Ba8Sr7Ca9 in P63/mmc
functional: ML-DFT-r2SCAN
bulk modulus K: 11.6 GPa

a-HfO2-SrO-BaO-WO3 (molar ratio 50:20:18:12)
functional: ML-r²SCAN+rVV10
remark: a learned potential made the glass
Young's modulus: 75 GPa

glassy Ge0.27Sb0.23Te0.5
functional: ML-r²SCAN+rVV10
remark: a learned potential made the glass
density (d): 5.71 g/cm3

KCsTe in Pnma, substitutional N on the Te site (N_Te)
functional: ML-DFT-HSE06
remark: further charges may be stable
(0/1−) level relative to the valence band maximum: 2.58 eV

glassy germanium aluminum oxynitride (Al/(Ge+Al) = 0.43, N/(N+O) = 0.4)
functional: ML-DFT-r2SCAN
remark: a learned potential made the glass
predicted band gap Eg including band-tail states: 2.79 eV

Y3Al2Ga3O12 in Cmc2_1, (110) slab, from the bulk band edges
functional: ML-DFT-HSE06
E_vac − E_VBM: 7.50 eV

AlN in C2/c, Al vacancy hopping, ion charge: 3, path: the easiest
functional: ML-r²SCAN on a learned potential's paths
diffusion barrier: 1.81 eV

TiRu/CdZnTe2(001) Schottky contact
functional: ML-r²SCAN with HSE06 band edges
remark: this method failed a lab check
φBn: 0.81 eV

GaF3 in R-3c
functional: ML-DFT-r2SCAN
electron band mass: 0.52 m0

Ni16CrSi7O32 in P-1
functional: ML-DFT-HSE06
high-frequency relative permittivity: 3.87

Cu7Pd5Se18 in Pnnm
functional: ML-DFT-r2SCAN
plasma energy: 2.25 eV

In3Fe2Ga in P4/mmm
functional: ML-DFT-r2SCAN
E_form: 0.19 eV per atom

Mg2BP2F in P-6m2
functional: ML-r²SCAN+rVV10
bulk modulus K: 86 GPa

monolayer PdSe2 on Pt(100)
functional: ML-r²SCAN+rVV10
work of separation without relaxation: 2.27 J/m^2

RbCaRu4P4 in P4/mmm
functional: ML-DFT-r2SCAN
bulk modulus K: 73 GPa

TaNb2Zn in P4/mmm
functional: ML-DFT-r2SCAN
shear modulus G: 52 GPa

glassy Te0.82Se0.18
functional: ML-DFT-HSE06
remark: a learned potential made the glass
predicted Eg excluding tail states: 1.15 eV

Gd2V2O7 in C2
functional: ML-r²SCAN+U and HSE06
high-frequency relative permittivity: 4.52

KHfS3 in C2/c, (11-1) slab
functional: ML-DFT-r2SCAN
E_vac − E_VBM: 4.92 eV

W3Co3N in Fd-3m
functional: ML-r²SCAN, quasi-harmonic to first order
r²SCAN orientation-averaged coefficient of linear thermal expansion at 300 K: 7.2 10⁻⁶/K

PtAl2 in Fm-3m
functional: ML-DFT-r2SCAN
ρ(300 K): 6.7 uOhm cm

monolayer ZrS3 on AuIn2(111)
functional: ML-r²SCAN+rVV10 with HSE06 band edges
remark: this method failed a lab check
φBn: 0.10 eV

YAl4Ge2 in P42/mnm, (001) surface
functional: ML-DFT-r2SCAN
E_ads(N) from r2SCAN: -1.08 eV

NbPtRh in Pmn2_1, (120) slab
functional: ML-DFT-r2SCAN
work function Φ: 4.70 eV

MnAl12Tc3Ir4 in I4mm
functional: ML-DFT-r2SCAN
bulk modulus K: 190 GPa

CoPdI4O12 in P2_1, for T = 300 K
functional: ML-DFT-r2SCAN
kL (no isotope scattering): 1.68 W/mK

ZrO2 covered by Pt3Ag
functional: ML-DFT-r2SCAN
remark: a learned potential made the glass
ideal work of separation with unrelaxed surfaces: 1.21 J/m^2

Pm-3m LuMg(100) on Fm-3m InTe(100)
functional: ML-r²SCAN+rVV10
remark: this method failed a lab check
work per unit area to separate the interface into two free surfaces: 2.56 J/m^2

DyFe5Al7 in Imm2
functional: ML-DFT-r2SCAN
bulk modulus K: 120 GPa

1L ZrS2 contacted by Zr(0001)
functional: ML-r²SCAN+rVV10
work of separation without relaxation: 3.31 J/m^2

ZnW4Mo3 in Pmmm
functional: ML-DFT-r2SCAN
predicted band gap Eg: 0.00 eV

Sc4CAs in C2/c, (11-1) slab
functional: ML-DFT-r2SCAN
surface energy σ: 1.22 J/m^2